A machine-learned model estimated all of the following values to approximate the stated functional; they are not calculations or measurements. Some random noise has been added.

Surrogate HSE06 | substitutional Zn on the Si site and Cr on the Si sublattice side by side in SiGe, ordered as zinc blende (the real alloy is random) | binding energy (drop in energy from two distant neutral defects to one neutral pair) | 0.53 eV
In the surrogate HSE06 description of Ge on the W sublattice and the Li interstitial on neighbouring sites in bulk 2H-WS2, the defect-pair binding energy (all species neutral, positive for attraction) is 1.14 eV.
We report the surrogate HSE06 binding energy for a complex of an extra Cu atom on the monolayer and substitutional In on the Te site at nearest-neighbour separation in monolayer MoTe2 (remark: all defects neutral) as 1.57 eV.
Applied to Sn(100)/tugarinovite-type MoO2(-101) with 0.42 ML of S between film and substrate (remark: not checked against measurements), surrogate r2SCAN gives the relaxed work of separation (impurity left on the energetically preferred surface) as about 0.3 J/m².
With surrogate r2SCAN, the work of separation after relaxation for the K(110)/Sc-ended ScB2(0001) (aluminium diboride structure) interface after the addition of H impurities at 2.7e14 cm⁻² (remark: not checked against measurements) is 0.48 J/m2.
Using surrogate r2SCAN, we find that the bulk-to-interface segregation energy for one Sc atom in an interstitial position in the interfacial region of CrGe/Si(111) (remark: an idealized interface) is -1.79 eV.
We consider the V(110)/Mn5Si3-type Ti5Si3(10-10) stack with 0.50 ML of Cr between the layers (remark: not checked against measurements), for which the surrogate r2SCAN relaxed work of separation (impurity left on the energetically preferred surface) is 3.80 J/m2.
With exchange and correlation described by surrogate HSE06, the pair binding energy (neutral charge states, negative if unbound) for bulk 2H-WSe2 with one Cl atom in an interstitial position sitting right next to one C atom in place of a host Se atom is 2.9 eV.
The binding energy obtained with surrogate HSE06 for an extra Pt atom between lattice sites and Se at a site normally held by Ge side by side in germanium (remark: all defects neutral) is 1.0 eV.
Question: For the Ni2Ge/Si(110) interface with Ti at an interstitial site (remark: an idealized interface), what is the interfacial segregation energy (energy at the preferred interface site, taking the semiconductor interior as zero) in surrogate r2SCAN? Answer: about -2.5 eV.
We consider Re(0001) on rock salt-type MgO(110) with a sheet density of 1.0e15 C atoms per cm² trapped beneath the film (remark: this method failed a lab check: a work of adhesion's change between two substrates), for which the surrogate r2SCAN+rVV10 work of separation is about 2.26 J/m2.
The relaxed separation work (lower of the values for leaving the impurity on the film or on the substrate) that surrogate r2SCAN+rVV10 assigns to TiAl(101) deposited over 3.0 atoms/nm² of H on fluorite-type CaF2(111) (remark: this method failed a lab check: a work of adhesion's change between two substrates) is about 0.34 J/m².
